According to ML-r²SCAN, YPd$_{2}$Cu$_{2}$Ba (No. 44) has a lateral contraction ratio ν of 0.354.